| formula | space group | method | remark | result |
|---|---|---|---|---|
| Ge1 K2 O9 Si3 | R-3m | ML-HSE | - | estimated Eg 6.15 eV |
| N4 Pa1 Sr2 Y1 | P2/m | ML-r²SCAN | - | estimated Eg 1.09 eV |
| amorphous tantalum indium oxide (Ta0.82In0.18O2.32) | - | ML-r2SCAN with HSE06's shift | a learned potential made the glass; this method failed a lab check | estimated Tauc band gap 4.61 eV |
| amorphous magnesium gallium oxide (Mg0.77Ga0.23O1.115) | - | ML-r²SCAN | a learned potential made the glass | DC dielectric constant 10.4 |